| Crystal | Symmetry | Functional | R(650 nm) [%] |
|---|---|---|---|
| tetragonal SnGa3In4Sr2 | P-4m2, no. 115 | ML-r2SCAN meta-GGA | 60.2 |
| Y2MgRu5B2 | P4/mbm | ML-r2SCAN meta-GGA | 55.2 |
| Ti5RhIr4 | P4/mmm | ML-r2SCAN meta-GGA | 51.9 |
| tetragonal Rh2NiZnS | P4/mmm, no. 123 | ML-r2SCAN meta-GGA | 58.2 |
| orthorhombic Al3Rh2La3 | Cmcm, no. 63 | ML-r2SCAN meta-GGA | 55.5 |
| cubic Tl3Eu | Pm-3m, no. 221 | ML-r2SCAN meta-GGA | 81.6 |
| cubic Fe5BS8 | F-43m, no. 216 | ML-r2SCAN meta-GGA | 38.4 |
| hexagonal BiPt7Cd4 | P-62c, no. 190 | ML-r2SCAN meta-GGA | 62.5 |